Estimated by a model fitted to DFT

## gallium antimonide (110) covered by Ba$_{3}$SnO(110)
estimated r2SCAN+rVV10 results
remark: this method failed a lab check: work of separation
work of separation: 0.81 J m⁻²

## ScPt$_{3}$(100) covered by YPt$_{2}$(100)
estimated r2SCAN+rVV10 results
work of separation: 3.68 J m⁻²

## Pm-3m YAg(111) on Fm-3m CaF2(111)
estimated r2SCAN+rVV10 results
remark: this method failed a lab check: work of separation
work of separation: 0.7 J m⁻²

## silver orthosilicate (110) covered by NdCd(111)
estimated r2SCAN+rVV10 results
remark: this method failed a lab check: work of separation
work of separation: 3.22 J m⁻²